Estimated by a model fitted to DFT

- 4H-carborundum, magnesium on the silicon site complexed with tin on the carbon site: ML-hybrid DFT (HSE06) binding energy (positive if they attract) (Mg_Si(-1) + Sn_C(0) → Mg_Si–Sn_C(-1)) 1.25 eV
- c-elemental silicon, palladium substitutional complexed with nitrogen in an interstitial position: ML-hybrid DFT (HSE06) binding energy (positive if they attract) (Pd_Si(0) + N_i(0) → Pd_Si–N_i(0)) 1.4 eV
- h-BN (space group P63/mmc), O on N's site next to interstitial K: ML-predicted hybrid DFT (HSE06) binding energy (positive if they attract) (between neutral defects) 2.35 eV
- rutile TiO2 (space group P42/mnm), La on Ti's site next to Nb on Ti's site: ML-hybrid DFT (HSE06) binding energy (positive if they attract) (Fermi level at mid-gap) 0.02 eV